Si on the Ga site (Si_Ga) in Ga2SiS (I-42d) was studied in ML-HSE06 (remark: further charges may be stable), where its donor level (+/0) above Ev equals 1.80 eV.
a Ba3Sc gate on a-ZrO2 was studied in ML-r²SCAN (remark: a learned potential made the glass; this method failed a lab check), where its effective work function of the metal on the dielectric equals 3.54 eV.
a (10-11)-oriented Li3BiO3 surface (R3c) was studied in ML-r2SCAN+rVV10, where its VBM depth below vacuum equals 4.78 eV.
a (111)-oriented Ta3Ti24V2In15Mo36 surface (Fm-3) was studied in ML-r²SCAN, where its specific surface energy equals 2.25 J m-2.
Within ML-r²SCAN, the Y3Au2/CdTe(001) interface is found to have an interface energy E_int of -0.94 J m-2.
Lu6H16C6O5 (P1) was studied in ML-r2SCAN+rVV10, where its hole effective mass equals 2.49 m₀.
Within ML-evGW0, Mg2CuTeO2 (C2) is found to have a predicted Eg of 0.97 eV.
Within an ML model of a dielectric-dependent hybrid + SOC, SrHfO3/Sr0.5Pb0.5SnO3 on NdScO3(001) (remark: this method failed a lab check) is found to have a valence band step from the second layer to the first layer of -0.95 eV.
MgTeO3 (P-31c) was studied in ML-r2SCAN+rVV10, where its predicted Eg equals 3.55 eV.
An O vacancy defect (v_O) in RaO (Fm-3m) (at the allowed chemical potentials that minimize its formation energy) was studied in ML-r2SCAN with HSE06 band edges (remark: further charges may be stable), where its defect formation energy with EF halfway between the VBM and CBM equals -1.38 eV.
a CdLa gate on a-ZrO2 was studied in ML-r²SCAN (remark: a learned potential made the glass), where its unrelaxed interfacial separation energy per unit area equals 3.14 J m-2.
TiAlN2(110) [rock salt (100)] with a CuAlSe2(110) overlayer was studied in ML-r2SCAN+rVV10 (remark: this method failed a lab check), where its ideal work of separation equals 0.93 J m-2.
Nb2Se (P4/nmm) was studied in ML-r²SCAN, where its room-temperature resistivity equals 140 micro-ohm cm.
Within ML-r²SCAN, Hf2V12Pd4Au14N7 (P-3m1) is found to have a Drude plasma frequency of 2.91 eV.
rhombohedral LaAlO3(01-12) grown on Ca2Sn(001), coincidence cell 3 was studied in ML-r2SCAN+rVV10 with HSE06 band edges, where its valence band step from the substrate to the film equals -4.00 eV.
Within ML-r2SCAN+rVV10 with HSE06 band edges, the single-layer MoS2/ZrSiSe interface (remark: this method failed a lab check) is found to have an n-type Schottky barrier height of 0.81 eV.
Within ML-r²SCAN, a (0001)-oriented K4La3PuO8 surface (R-3m) is found to have a VBM depth below vacuum of 1.30 eV.
a (010)-oriented CaSiO3 surface (Cmme) was studied in ML-r²SCAN, where its VBM depth below vacuum equals 5.42 eV.
Y8CoIr5 (I-4) was studied in ML-r²SCAN, where its enthalpy of formation equals -0.70 eV/atom.
Within ML-r²SCAN, Cd on amorphous HfO2 with 4.5 O/nm² between them (remark: a learned potential made the glass) is found to have an unrelaxed interfacial separation energy per unit area of 2.91 J m-2.
A Te vacancy defect (v_Te) in BaRbTeF (P4/nmm) was studied in ML-DD-RSH-CAM (remark: further charges may be stable), where its donor level (+/0) above Ev equals 3.04 eV.
Within ML-r2SCAN+rVV10 with HSE06 band edges, P-62m TaN(11-20) on Fm-3m NaI(100) (remark: this method failed a lab check) is found to have an n-type Schottky barrier height of 3.72 eV.
ordered Ca11Al0.5In0.5Sb9 (Fd-3m) was studied in ML-r²SCAN, where its high-frequency dielectric constant ε∞ (r2SCAN) equals 9.9.
Y4Sc2Te12Pb3 (P2_1) was studied in ML-r²SCAN, where its me* equals 0.77 m₀.